- junction between LaSc0.25Ga0.75O3 and NaTaO3 on K0.5Ag0.5Nb0.75Sb0.25O3(001): an ML model of a dielectric-dependent hybrid + SOC (remark: this method failed a lab check) Ev(LaGa0.75Sc0.25O3) - Ev(NaTaO3) 0.12 eV
- CoNi7Si8 in P-1, no. 2, neutral v_Ni center, nickel-rich environment: ML-DFT (r2SCAN) formation enthalpy 1.99 eV
- ThZr2O6 in Pca2_1, no. 29: ML-DFT (r2SCAN) heat of formation -3.84 eV atom⁻¹
- Al3Be gate electrode on a-ZrO2: ML-DFT (r2SCAN) (remark: a learned potential made the glass; this method failed a lab check) effective work function 3.68 eV
- AgTaO3/CaHfO3 on BiInO3(001): an ML model of a dielectric-dependent hybrid + SOC (remark: this method failed a lab check) Ev(AgTaO3) - Ev(CaHfO3) 0.95 eV
- interface between a-Zn0.8Zr0.2O1.2 and GaN: ML-r2SCAN with hybrid band edges (remark: a learned potential made the glass; this method failed a lab check) conduction-band offset ΔEc (Zn0.8Zr0.2O1.2 relative to GaN) -0.05 eV
- Sc3RuC4 in Immm, no. 71: ML-DFT (PBEsol) estimated band gap 0.00 eV
- SnGe3S4 in R3, no. 146, (11-23) facet: ML-r2SCAN+rVV10 surface energy γ 0.42 J/m^2